Rough figures, taken from calculations and perturbed at random

monoclinic HfO2 [P21/c, monoclinic], La_Hf-Vac_O associate / approximate HSE / binding energy (positive if they attract) (Fermi level at the conduction band's bottom) 0.68 eV
α-Al2O3 [R-3c, rhombohedral], Cl_O-F_O associate / approximate HSE / transition level above valence band (0/-2) 7.29 eV
4H-SiC [P63mc, hexagonal], Mg_Si-H_i associate / approximate HSE / binding energy (positive if they attract) (Mg_Si(-2) + H_i(+1) → Mg_Si–H_i(-1)) 2.34 eV
diamond cubic Si [Fd-3m], Bi on Si's site next to Te on Si's site / approximate HSE / binding energy (positive if they attract) (between neutral defects) 0.66 eV